Neural-network predictions for materials that may not exist.

* YPd₂Al₂ (I4/mmm): ML-DFT-r2SCAN predicted band gap 0.00 eV
* La2CuSi2 (C2/m), Cu migration by the interstitial mechanism, path: the easiest: ML-r2SCAN on a learned potential's paths E_mig 0.58 eV